ML-r²SCAN+rVV10 predicts that hexagonal BaNiTe [P6_3/mmc] has an E_ZPE of 19.6 meV/atom.